Estimates, from a fitted model

For each compound: ML-estimated Debye temperature Θ_D [K]; ML-estimated thermal conductivity λ [W/mK]; ML-estimated modulus of rigidity [GPa]
Ba2P10Au3 (P4/mbm): 250, 2.47, 26.1
La1.8Nd0.2O3: 360, 2.26, 47.5
SiNb3Mo3Pd: 400, 14.0, 109
SnAs2OsRu: 290, 4.21, 73
LaYSi3: 380, 15.5, 48.3
Cd0.8Zn0.2: 210, 78, 22.4
Lu2LiPd2: 200, 35.2, 27.9
ZrSiO: 610, 21.5, 118